Estimated by a model fitted to DFT

formula  functional  remark  result
Se(10-10) with a HfRu(100) overlayer  ML-predicted r2SCAN+rVV10  this method failed a lab check: work of separation  work of separation per unit area 4.5 J m-2
Mg4Nb2O9(0001) with a ZnSiO3(100) overlayer  ML-predicted r2SCAN+rVV10  -  work of separation per unit area 2.3 J m-2
Fm-3m Pt(111) on P42/mnm MnO2(100)  ML-predicted r2SCAN+rVV10  this method failed a lab check: work of separation  work of separation per unit area 1.4 J m-2
tetragonal BaTiO3(100) with a Zr5Te4(110) overlayer  ML-predicted r2SCAN+rVV10  this method failed a lab check: work of separation  work of separation per unit area 1.3 J m-2
Ga(010) on MgF2(101) (rutile structure)  ML-predicted r2SCAN+rVV10  this method failed a lab check: a work of adhesion's change between two substrates  interface separation energy 0.4 J m-2
PtS2(0001) with an AuZn(110) overlayer  ML-predicted r2SCAN+rVV10  this method failed a lab check: work of separation  work of separation per unit area 0.7 J m-2
AlAs(110) with a Sr2ZnN2(001) overlayer  ML-predicted r2SCAN+rVV10  -  work of separation per unit area 1.1 J m-2
Ag2ZnSiO4(010) with a HfH2(101) overlayer  ML-predicted r2SCAN+rVV10  this method failed a lab check: work of separation  work of separation per unit area 2.4 J m-2
Pb(111)/Sr-ended SrZrO3(010) stack  ML-predicted r2SCAN+rVV10  this method failed a lab check: a work of adhesion's change between two substrates  interface separation energy 0.6 J m-2
Gd2BiO2(001) with a TmMg(100) overlayer  ML-predicted r2SCAN+rVV10  -  work of separation per unit area 3.2 J m-2
Ir(111)/Sr-ended SrMoO3(001) stack  ML-predicted r2SCAN+rVV10  this method has passed no lab check, and failed one on pairs that react  interface separation energy 1.7 J m-2
RbF(100) with an Er(10-10) overlayer  ML-predicted r2SCAN+rVV10  this method failed a lab check: work of separation  work of separation per unit area 0.5 J m-2